Machine-learning estimates for possibly hypothetical materials (not first-principles results)

Calculations on CaZr(AsO4)2 (I-4m2) with ML-r²SCAN yield a hole mass of 3.09 m_e.

With ML-HSE, we obtain for trigonal V$_{10}$Ge$_{6}$N (P$\bar{3}$1m, #162) an estimated band gap of 0.00 eV.

Calculations on monoclinic Zr$_{6}$Co$_{2}$N (C2/m, #12) with an ML model of the bands' velocities (r2SCAN, with PBEsol's spin-orbit correction) yield a plasma energy in r2SCAN of 2.39 eV.

With ML-r2SCAN+rVV10, we obtain for Sc(0001)/TaN(10$\bar{1}$1) (ε-TaN type) (remark: this method failed a lab check) a work of separation of 4.06 J/m².

With ML-r²SCAN, we obtain for tetragonal LiMg$_{4}$H$_{5}$(BH$_{4}$)$_{4}$(101) surface (P4/nmm, #129) a surface energy of 0.21 J/m2.

Calculations on tetragonal Sr$_{4}$SbTe$_{2}$Br (I4/mmm, #139) with ML-r2SCAN+rVV10 yield a hole mass of 0.53 m_e.

Calculations on tetragonal KMg$_{2}$AuAs$_{2}$(101) surface (I$\bar{4}$2d, #122) with ML-r²SCAN yield a surface energy of 0.48 J/m2.

Calculations on the TaMoN/GaAs(001) interface with ML-r²SCAN yield an interface energy of 0.51 J/m².

With ML-HSE, we obtain for triclinic C$_{14}$H$_{14}$Cl$_{2}$N$_{2}$OMg (P$\bar{1}$, #2) an estimated band gap of 3.67 eV.

Calculations on trigonal ZrTe$_{2}$(0001) covered by bcc Li(110) with ML-r2SCAN+rVV10 (remark: this method failed a lab check) yield a work of separation of 1.20 J/m².

Calculations on orthorhombic stannous iodide(111) surface (Pnma, #62) with ML-r²SCAN yield an ionization energy of 6.07 eV.

Calculations on hexagonal InGeAsS (P6$_{3}$mc, #186) (at 300 K) with ML-r2SCAN+rVV10 yield an isotopically pure lattice thermal conductivity of 15.6 W/(m K).

Calculations on hexagonal RbAg$_{3}$Hg$_{2}$Ge$_{2}$S$_{8}$ (P6$_{3}$, #173) with ML-r²SCAN yield an energy of formation of -0.44 eV/atom.

Calculations on a silicon antisite on the magnesium site in monoclinic dibarium magnesium disilicate (C2/c, #15) (in the growth that favours it most) with ML-r2SCAN with HSE06 band edges (remark: further charges may be stable) yield a formation energy with Fermi level in mid gap of -0.84 eV.

Calculations on amorphous As$_{24}$Ga$_{6}$S$_{70}$ with an ML model of a learned potential yield a density of 2.76 g/cm³.

Calculations on Hf3Y (P42/n) with ML-HSE yield an estimated band gap of 0.00 eV.

With ML-r²SCAN, we obtain for NaBaAlWO6 (F-43m) a hole mass of 2.00 m_e.

With ML-HSE, we obtain for triclinic Mg$_{3}$Al$_{4}$O$_{9}$ (P$\bar{1}$, #2) an estimated band gap of 6.37 eV.

Calculations on tetragonal BaSc$_{2}$OTe$_{2}$ (P4/mmm, #123) with ML-r²SCAN yield a plasma frequency of 2.23 eV.

With ML-HSE06 with spin–orbit coupling, we obtain for the InGaAs (75% In)/InAsP (18.75% P) heterojunction, strained to GaSb (001) (remark: this method failed a lab check) a hole barrier from the first layer into the second of 0.12 eV.

With ML-HSE, we obtain for HoNbZn4 (Pbam) (remark: 4f levels left out) an estimated band gap of 0.00 eV.

Calculations on tetragonal SrNi$_{2}$N$_{2}$ (I4/mcm, #140) with ML-r²SCAN yield an estimated band gap of 0.00 eV.

Calculations on a neutral B vacancy in Ba3Ge2B6O16 (P-1) (B-rich) with ML-r²SCAN yield a defect formation energy of 9.02 eV.

With ML-HSE, we obtain for monoclinic PdIn$_{2}$S$_{4}$ (C2/m, #12) an estimated band gap of 1.22 eV.